Compound & Symmetry & Functional & Electronic polarisability [Å³ per formula unit] \\
\hline
Sc$_7$As$_9$S$_{24}$ & P1 & ML-HSE06 & 85 \\
Sr2SmSbO6 & P21/c & ML-r2SCAN and HSE06 & 16.0 \\
Ag$_2$Ge$_4$O$_9$ & C2/m & ML-r2SCAN & 22.3 \\
BaGaBO$_3$F$_2$ & P-62c & ML-HSE06 & 8.7 \\
VRaO$_3$F & Pnma & ML-r2SCAN & 10.3 \\
CaH$_2$Se$_2$O$_6$ & P-1 & ML-r2SCAN and r2SCAN+rVV10 & 13.0 \\
CoNaF$_3$ & Pm-3m & ML-HSE06 & 4.31 \\
MnCrTh2S6 & P21/c & ML-HSE06 & 35.2 \\
Ba2ZnO3 & C2/c & ML-HSE06 & 12.1 \\
AlCa$_2$SbO$_6$ & Fm-3m & ML-HSE06 & 11.8 \\
Rb2Ni3F8 & C2/m & ML-HSE06 & 13.5 \\
yttrium oxyorthogermanate (Y$_2$GeO$_5$) & P2$_1$/c & ML-HSE06 & 11.4 \\